Estimated by a model fitted to DFT

surrogate HSE06 predicts that the 1NN complex of La occupying one Al site with Se at a site normally held by O in sapphire (Al2O3) (remark: shallow levels aren't counted) has a depth of the +1/0 level below the CBM of 5.82 eV.
estimated HSE06 predicts that the first-neighbour pair formed by the K_i defect and a single Be interstitial in C in Fd-3m (remark: shallow levels aren't counted) has a transition level below conduction band (0/-1) of 0.19 eV.